Surrogate-model predictions

Task: estimate the ML-r2SCAN+rVV10 result for a film of AuSn (10-11) on Nb (111).
Answer: work of separation 3.4 J/m²

Task: estimate the ML-r2SCAN+rVV10 result for Cu (001) bonded to LiGaO<sub>2</sub> (010) (remark: this method failed a lab check: a work of adhesion's change between two substrates).
Answer: work of separation 1.3 J/m²

Task: estimate the ML-r2SCAN+rVV10 result for P-3m1 HfTe2(0001) on Fm-3m CoSi2(111).
Answer: work of separation 0.5 J/m²

Q: What does ML-r2SCAN+rVV10 give for a film of TbMg (100) on ThIr<sub>5</sub> (10-10)?
A: The work of separation is 4.1 J/m².

Q: What does ML-r2SCAN+rVV10 give for R-3 Mo3Te4(10-11) on C2/m MnPS3(001) (remark: this method failed a lab check: work of separation)?
A: The work of separation is 0.2 J/m².

Q: What does ML-r2SCAN+rVV10 give for a film of TaNi<sub>3</sub> (010) on MgB<sub>4</sub> (101) (remark: this method failed a lab check: work of separation)?
A: The work of separation is 4.1 J/m².

Task: estimate the ML-r2SCAN+rVV10 result for Fm-3m Ni(111) on Fd-3m YRh2(111).
Answer: work of separation 3.5 J/m²

Task: estimate the ML-r2SCAN+rVV10 result for a film of PaOBr<sub>3</sub> (10-1) on AgAlS<sub>2</sub> (110).
Answer: work of separation 0.3 J/m²

Q: What does ML-r2SCAN+rVV10 give for a film of TaB<sub>2</sub> (10-11) on Ti<sub>3</sub>SiC<sub>2</sub> (0001)?
A: The work of separation is 4.6 J/m².

Q: What does ML-r2SCAN+rVV10 give for a film of BaMoO<sub>3</sub> (100) on YN (100) (remark: this method failed a lab check: work of separation)?
A: The work of separation is 1.8 J/m².

Task: estimate the ML-r2SCAN+rVV10 result for a film of Nb<sub>4</sub>O<sub>5</sub> (201) on Ru (10-11).
Answer: work of separation 3 J/m²

Task: estimate the ML-r2SCAN+rVV10 result for I4/mmm TaNi2(110) on I4/m Ga2Te5(100) (remark: this method failed a lab check: work of separation).
Answer: work of separation 2 J/m²

Task: estimate the ML-r2SCAN+rVV10 result for a film of Pt (110) on MgSe (100) (remark: this method failed a lab check: work of separation).
Answer: work of separation 1.7 J/m²

Q: What does ML-r2SCAN+rVV10 give for a film of MoN (10-10) on orthorhombic SrZrO<sub>3</sub> (001) (remark: this method failed a lab check: work of separation)?
A: The work of separation is 2.1 J/m².

Q: What does ML-r2SCAN+rVV10 give for P4/mmm MnPt(001) on Fd-3m ZnGa2O4(100) (remark: this method failed a lab check: work of separation)?
A: The work of separation is 2.9 J/m².

Q: What does ML-r2SCAN+rVV10 give for a film of TaB (010) on SrTl (110)?
A: The work of separation is 2.6 J/m².